ML estimates for real and hypothetical materials.

When the Ga0.0625In0.9375P–InSb heterointerface, coherently strained to (001)-oriented In0.25Al0.75As is calculated with ML-HSE06 with spin–orbit coupling (remark: this method failed a lab check), the VBO (In0.9375Ga0.0625P relative to InSb) is -1.64 eV.
We ran ML-HSE06 with spin–orbit coupling on the Ge0.875Si0.125–Ge heterointerface, coherently strained to (001)-oriented GaAs0.875Sb0.125 (remark: this method failed a lab check) and found that its VBO (Si0.125Ge0.875 relative to Ge) is -0.07 eV.
When Al0.25Ga0.75As0.375P0.625/In0.1875Al0.5Ga0.3125P on AlAs0.4375P0.5625(001) is calculated with ML-HSE06 with spin–orbit coupling (remark: this method failed a lab check), the VBO (Al0.25Ga0.75As0.375P0.625 relative to In0.1875Al0.5Ga0.3125P) is 0.36 eV.
We ran ML-HSE06 with spin–orbit coupling on the In0.3125Al0.6875As0.4375Sb0.5625–InAs heterointerface, coherently strained to (001)-oriented GaAs0.125Sb0.875 (remark: this method failed a lab check) and found that its VBO (In0.3125Al0.6875As0.4375Sb0.5625 relative to InAs) is 0.13 eV.
When the Al0.1875In0.8125Sb–In0.6875Al0.3125P0.1875Sb0.8125 heterointerface, coherently strained to (001)-oriented In0.8125Al0.1875Sb is calculated with ML-HSE06 with spin–orbit coupling (remark: this method failed a lab check), the VBO (In0.8125Al0.1875Sb relative to In0.6875Al0.3125P0.1875Sb0.8125) is 0.03 eV.
We ran ML-HSE06 with spin–orbit coupling on the In0.5Al0.1875Ga0.3125As–MgSe0.5S0.5 heterointerface, coherently strained to (110)-oriented MgS0.875Se0.125 (remark: this method failed a lab check) and found that its VBO (In0.5Al0.1875Ga0.3125As relative to MgS0.5Se0.5) is 2.18 eV.
We ran ML-HSE06 with spin–orbit coupling on the GaSb0.875As0.125–GaSb heterointerface, coherently strained to (110)-oriented InAs (remark: this method failed a lab check) and found that its VBO (GaAs0.125Sb0.875 relative to GaSb) is -0.06 eV.
When the Al0.6875Ga0.3125P0.25Sb0.75–Al0.125In0.875P heterointerface, coherently strained to (001)-oriented Ge is calculated with ML-HSE06 with spin–orbit coupling (remark: this method failed a lab check), the VBO (Al0.6875Ga0.3125P0.25Sb0.75 relative to In0.875Al0.125P) is 0.98 eV.
When the In0.25Ga0.75As0.4375P0.5625–In0.5Al0.25Ga0.25P heterointerface, coherently strained to (001)-oriented GaAs is calculated with ML-HSE06 with spin–orbit coupling (remark: this method failed a lab check), the VBO (In0.25Ga0.75As0.4375P0.5625 relative to In0.5Al0.25Ga0.25P) is 0.39 eV.
We ran ML-HSE06 with spin–orbit coupling on the InP0.375As0.625–In0.5Al0.5As0.875Sb0.125 heterointerface, coherently strained to (001)-oriented InAs (remark: this method failed a lab check) and found that its VBO (InAs0.625P0.375 relative to In0.5Al0.5As0.875Sb0.125) is -0.09 eV.
When the Ga0.75In0.25As–MgSe0.4375S0.5625 heterointerface, coherently strained to (001)-oriented InP is calculated with ML-HSE06 with spin–orbit coupling (remark: this method failed a lab check), the VBO (In0.25Ga0.75As relative to MgS0.5625Se0.4375) is 2.06 eV.
We ran ML-HSE06 with spin–orbit coupling on the AlP0.125As0.875–AlP0.3125As0.6875 heterointerface, coherently strained to (110)-oriented Zn0.75Cd0.25Se (remark: this method failed a lab check) and found that its VBO (AlAs0.875P0.125 relative to AlAs0.6875P0.3125) is 0.05 eV.
We ran ML-HSE06 with spin–orbit coupling on the Hg0.1875Mg0.8125Se0.1875Te0.8125–Mg0.4375Hg0.5625Te heterointerface, coherently strained to (001)-oriented Hg0.125Cd0.875Te (remark: this method failed a lab check) and found that its VBO (Hg0.1875Mg0.8125Se0.1875Te0.8125 relative to Hg0.5625Mg0.4375Te) is -0.42 eV.
We ran ML-HSE06 with spin–orbit coupling on the AlAs–GaP0.6875As0.3125 heterointerface, coherently strained to (001)-oriented GaAs (remark: this method failed a lab check) and found that its VBO (AlAs relative to GaAs0.3125P0.6875) is -0.40 eV.
We ran ML-HSE06 with spin–orbit coupling on the GaAs–Al0.0625Ga0.9375As0.5P0.5 heterointerface, coherently strained to (001)-oriented AlAs0.875Sb0.125 (remark: this method failed a lab check) and found that its VBO (GaAs relative to Al0.0625Ga0.9375As0.5P0.5) is 0.15 eV.
We ran ML-HSE06 with spin–orbit coupling on InAs/In0.125Al0.3125Ga0.5625Sb on GaSb(001) (remark: this method failed a lab check) and found that its VBO (InAs relative to In0.125Al0.3125Ga0.5625Sb) is -0.51 eV.